Estimated by a model fitted to DFT

formula  functional  remark  W_sep [J/m2]
C2221 Y3TaO7(110)/Pmn21 Cu3PSe4(010) interface  surrogate r²SCAN+rVV10  -  0.8
Fm-3m Cu(100)/Pnma GeS(100) interface  surrogate r²SCAN+rVV10  this method failed a lab check: work of separation  1.3
Cmcm ScGe(010)/R-3m NaRhO2(10-14) interface  surrogate r²SCAN+rVV10  this method failed a lab check: work of separation  2.3
Pm-3n Nb3Au(111)/Im-3m K(111) interface  surrogate r²SCAN+rVV10  -  1.1
R-3m HgIn(11-20) on P63mc KSnAs(10-10)  surrogate r²SCAN+rVV10  this method failed a lab check: work of separation  0.8
P6/mmm ScB2(0001)/Pnma YScO3(100) interface  surrogate r²SCAN+rVV10  this method failed a lab check: work of separation  2.2
P4/mmm CoPt(001)/Pm-3m TaIr3(111) interface  surrogate r²SCAN+rVV10  -  4.8
P63/mcm Y5Si3(10-10)/F-43m InAs(110) interface  surrogate r²SCAN+rVV10  this method failed a lab check: work of separation  1.9
I4/mmm TaNi2(001)/Pnma LaBO3(101) interface  surrogate r²SCAN+rVV10  this method failed a lab check: work of separation  1.1
CuPd(110) on Mg-ended MgB2(0001) (aluminium diboride structure)  surrogate r²SCAN+rVV10  this method has passed no lab check, and failed one on pairs that react  3.5
R-3m B13C2(01-15)/R-3m AgScO2(0001) interface  surrogate r²SCAN+rVV10  this method failed a lab check: work of separation  2
Im-3m Ta(100) on Pm-3m VIr3(100)  surrogate r²SCAN+rVV10  -  5.4
Pnma SrRuO3(010)/Fm-3m Rb2Se(110) interface  surrogate r²SCAN+rVV10  this method failed a lab check: work of separation  1
Pmn21 AgCd2GaS4(110)/P-3m1 Tm2O2S(0001) interface  surrogate r²SCAN+rVV10  -  0.5
Cmcm ZrSi2(021)/Im-3m Nb(111) interface  surrogate r²SCAN+rVV10  -  4.1
Fm-3m Ag(110)/P63/mmc Ti(10-11) interface  surrogate r²SCAN+rVV10  -  3.1
P42/mnm MnO2(110)/F-43m ZnS(100) interface  surrogate r²SCAN+rVV10  -  1
Fdd2 Y3Ge5(010) on R-3m Bi2Te2Se(0001)  surrogate r²SCAN+rVV10  this method failed a lab check: work of separation  0.6
Fddd RuAl2(001)/Pnma BaCl2(001) interface  surrogate r²SCAN+rVV10  -  0.6
Fddd TiSi2(010)/P-6m2 WC(10-11) interface  surrogate r²SCAN+rVV10  -  3.7
Pnma Co2Si(100)/Pnma NiGe(011) interface  surrogate r²SCAN+rVV10  -  3.6
I4/m Nb5Se4(100)/P-3m1 Nd2O2Se(0001) interface  surrogate r²SCAN+rVV10  this method failed a lab check: work of separation  0.5
P4/mmm Ba2Nb5O9(001)/Cmcm LaRh(111) interface  surrogate r²SCAN+rVV10  -  2.1
P63/mmc Tb(10-10) on Pnnm OsP2(010)  surrogate r²SCAN+rVV10  this method failed a lab check: work of separation  3.3
Fm-3m TaC(100)/P63/mmc MnBi(10-10) interface  surrogate r²SCAN+rVV10  -  0.8
Cmcm NbB(010)/P63/mmc NiSb(10-10) interface  surrogate r²SCAN+rVV10  -  2.9
Pm-3m FeNi3(110)/R-3m B(10-11) interface  surrogate r²SCAN+rVV10  this method failed a lab check: work of separation  4
F-43m BN(110)/P63mc ZnS(10-10) [4H polytype] interface  surrogate r²SCAN+rVV10  -  0.5
P4132 Ta3Al2C(110)/Pm-3m CoGa(110) interface  surrogate r²SCAN+rVV10  -  3.7
P-3m1 HfTe2(0001) on Pnma BeAl2O4(100)  surrogate r²SCAN+rVV10  this method failed a lab check: work of separation  0.5
P63/mmc TaS2(0001)/Pnma SrHfO3(010) interface  surrogate r²SCAN+rVV10  this method failed a lab check: work of separation  0.7
P-6m2 MoP(10-11)/P-3m1 Nd2O3(0001) interface  surrogate r²SCAN+rVV10  this method failed a lab check: work of separation  1.5